ML estimates for real and hypothetical materials (not simulated directly).

[ML-r2SCAN+rVV10] 1L phosphorene supported on Fe(110): unrelaxed work of separation = 3.9 J/m²
[ML-r²SCAN] Sc2ZnN (P-3m1), (0001) surface: surface energy = 1.0 J/m2